Estimated by a model fitted to DFT

Task: estimate the surrogate r²SCAN+rVV10 result for V3S(100) on top of Pd(110).
Answer: work per unit area to separate the interface into two free surfaces 4 J m-2